Machine-learning estimates, not calculations

{"compound": "diamond cubic Si", "space_group": "Fd-3m", "system": "H at an interstitial site directly beside the Ni interstitial", "method": "ML-HSE06", "binding energy of the neutral pair [eV]": 0.45}
{"compound": "beta-Si3N4", "system": "Ga_Si-Hf_Si pair", "method": "ML-predicted HSE06", "binding energy of the pair in charge state 0 [eV]": 0.08}
{"compound": "zircon (ZrSiO4)", "system": "complex of substitutional Mg on the Si site and P substituting for Si at nearest-neighbour separation", "method": "ML-HSE06", "charge-conserving binding energy for Mg_Si(-2) + P_Si(-1) → Mg_Si–P_Si(-3) [eV]": -0.21}
{"compound": "monoclinic HfO2", "system": "V_Hf vacancy beside Y on the Hf site", "method": "ML-estimated HSE06", "fixed-charge binding energy for Y_Hf(-1) + v_Hf(+1) → Y_Hf–v_Hf(0) [eV]": 0.67}
{"compound": "α-SnO", "space_group": "P4/nmm", "system": "S at an O site next to a Li_i interstitial", "method": "ML-estimated HSE06", "binding energy (attraction positive) for S_O(0) + Li_i(+1) → S_O–Li_i(+1) [eV]": 0.12}
{"compound": "bixbyite Y2O3", "system": "Mg-on-Y substitution and interstitial Li side by side", "method": "surrogate HSE06", "binding energy (Fermi level at the conduction band's bottom) [eV]": 0.19}
{"compound": "wurtzite AlN", "system": "Te on N's site next to Y on Al's site", "method": "ML-estimated HSE06", "binding energy (positive if they attract) (Te_N(+3) + Y_Al(0) → Te_N–Y_Al(+3)) [eV]": 0.84}
{"compound": "cubic Sc2O3", "space_group": "Ia-3", "system": "Be-on-Sc substitution with one H atom in an interstitial position as its nearest neighbour", "method": "ML-estimated HSE06", "pair binding energy (Be_Sc(0) + H_i(+1) → Be_Sc–H_i(+1)) [eV]": 0.78}
{"compound": "beta-Ga2O3", "space_group": "C2/m", "system": "W on Ga's site next to interstitial vanadium (V, which isn't a vacancy)", "method": "estimated HSE06", "pairing energy (energy released on pairing) for (W_Ga–vanadium_i)••••• formed from W_Ga•• + vanadium_i••• [eV]": -1.77}
{"compound": "InGaZnO4", "space_group": "P2/m", "system": "single H interstitial adjacent to the S_O substitutional defect, an ordered alloy", "method": "estimated HSE06", "binding energy (positive if they attract) (between neutral defects) [eV]": 0.15}
{"compound": "sphalerite-type CdTe", "system": "1NN complex of Mn substituting for Cd with a single Ti atom replacing Cd", "method": "surrogate HSE06", "binding energy associated with Mn_Cd(0) + Ti_Cd(+2) → Mn_Cd–Ti_Cd(+2) [eV]": 0.13}
{"compound": "rutile GeO2", "space_group": "P42/mnm", "system": "N substituting for O paired with Zr at a Ge site", "method": "ML-HSE06", "complex binding energy, N_O(0) + Zr_Ge(0) → N_O–Zr_Ge(0) [eV]": -0.27}
{"compound": "2H-MoS2", "space_group": "P63/mmc", "system": "extra Cr atom between lattice sites paired with one Ga atom in place of a host Mo atom at nearest-neighbour distance", "method": "ML-estimated HSE06", "binding energy, neutral complex from neutral partners [eV]": 3.58}
{"compound": "zinc-blende GaAs", "system": "carbon atom at an interstitial site beside copper replacing a gallium atom", "method": "ML-predicted HSE06", "binding energy (positive if they attract) (Cu_Ga(-1) + C_i(0) → Cu_Ga–C_i(-1)) [eV]": 0.94}
{"compound": "zinc-blende InP", "system": "Ga_P substitution next to an O atom at an interstitial site", "method": "ML-estimated HSE06", "binding energy (positive if they attract) (Ga_P(+1) + O_i(0) → Ga_P–O_i(+1)) [eV]": 0.51}
{"compound": "wurtzite GaN", "system": "single O interstitial paired with the O-on-N substitution at nearest-neighbour distance", "method": "estimated HSE06", "neutral-state association energy [eV]": 1.36}
{"compound": "bixbyite In2O3", "space_group": "Ia-3", "system": "first-neighbour pair formed by Ti on the In sublattice and a single Ti atom replacing In", "method": "ML-HSE06", "binding energy (positive if they attract) (Ti_In(+1) + Ti_In(+1) → Ti_In–Ti_In(+2)) [eV]": -0.25}
{"compound": "zinc-blende SiGe", "system": "I at a Si site paired with P on the Ge site, an ordered alloy", "method": "ML-predicted HSE06", "binding energy for I_Si(0) + P_Ge(+1) → I_Si–P_Ge(+1) [eV]": 0.72}
{"compound": "cubic BN", "system": "Be on B's site next to Re on B's site", "method": "ML-estimated HSE06", "binding energy with pair and constituents neutral [eV]": 4.84}
{"compound": "wurtzite ZnO", "system": "In_Zn-Cl_i complex", "method": "ML-HSE06", "binding energy (positive if they attract) (between neutral defects) [eV]": -0.57}
{"compound": "4H-SiC", "system": "Be substituting for Si next to interstitial Ni", "method": "ML-estimated HSE06", "complex binding energy, Be_Si(-1) + Ni_i(0) → Be_Si–Ni_i(-1) [eV]": 2.06}
{"compound": "cubic diamond (C)", "system": "interstitial C atom and Au on the C sublattice on neighbouring sites", "method": "estimated HSE06", "binding energy (positive if they attract) (Au_C(-2) + C_i(-1) → Au_C–C_i(-3)) [eV]": 2.76}
{"compound": "wurtzite BeO", "space_group": "P63mc", "system": "Mg-on-Be substitution and the N-on-O substitution side by side", "method": "ML-estimated HSE06", "binding energy (Fermi level at the valence band's top) [eV]": 0.58}
{"compound": "hafnon, HfSiO4", "system": "La occupying one Hf site and substitutional Fe on the Hf site on neighbouring sites", "method": "ML-HSE06", "energy gain upon Fe_Hf(0) + La_Hf(-1) → Fe_Hf–La_Hf(-1) [eV]": 0.27}
{"compound": "hexagonal La2O3", "system": "complex of substitutional Al on the La sublattice and Si replacing a La atom", "method": "ML-predicted HSE06", "fixed-charge binding energy for Al_La(0) + Si_La(+1) → Al_La–Si_La(+1) [eV]": 0.32}
{"compound": "tetragonal SrTiO3", "system": "Cd on Sr's site next to Ga on Sr's site", "method": "surrogate HSE06", "binding energy (positive if they attract) (between neutral defects) [eV]": -0.02}
{"compound": "germanium", "system": "nearest-neighbor pair of a Ni_i interstitial and a Cu atom occupying a Ge site", "method": "ML-predicted HSE06", "charge-conserving binding energy for Cu_Ge(-1) + Ni_i(0) → Cu_Ge–Ni_i(-1) [eV]": 0.76}
{"compound": "bulk 2H-WS2", "system": "extra, interstitial H atom beside a Sc atom occupying a W site", "method": "estimated HSE06", "binding energy of the -1 complex [eV]": 1.51}
{"compound": "theta-Al2O3", "space_group": "C2/m", "system": "nearest-neighbor pair of a Ge_Al substitution and Ba at an Al site", "method": "estimated HSE06", "fixed-charge binding energy (q = 0) [eV]": 0.71}
{"compound": "CuAu-I ordered InGaAs2", "system": "one Sn atom in place of a host Ga atom and a single Be atom replacing Ga on neighbouring sites, an ordered alloy", "method": "ML-HSE06", "binding energy when E_F lies at the valence band's top [eV]": 0.29}
{"compound": "2H-WSe2", "system": "Mn on W's site next to Zn on W's site", "method": "surrogate HSE06", "binding energy at E_F = the conduction band's bottom [eV]": 0}
{"compound": "monoclinic ZrO2", "system": "Sn on the Zr sublattice in the first coordination shell of Sc substituting for Zr", "method": "estimated HSE06", "fixed-charge binding energy (q = -1) [eV]": 0.05}